Estimates, from a fitted model

ML-estimated thermal conductivity [W/mK]
Pb0.89Ge0.11S (Pnma) 0.66
MgAs 2.34
YTe8Ru6 2.55
Sc0.9Yb1.1Si2O7 (C2/m) 4.85
Sc0.03Al0.97As 27.6
Y6Cu3As2O17 3.01
MgBaS2 (R-3m) 1.86
ZnV2NbCe3O13 1.75
Cu3MoS3.9Se0.1 4.67
CeMg2Si1.8Ge0.2 (P4/mmm) 2.40
BiAg9Te6 0.228
GdScS2.1Se0.9 1.72
BiAgO2 1.75
CaGe7P10 3.34
Ca0.64Sr0.36F2 4.01
HfEuBi 5.1